Estimated by a model fitted to DFT

Compound & System & Method & Remark & Transition level above valence band (+3/+2) [eV] \\
\hline
wurtzite gallium(III) nitride & Ni–Li defect pair (Ni_i–Li_i) & ML-estimated HSE06 & shallow levels aren't counted & 0.32 \\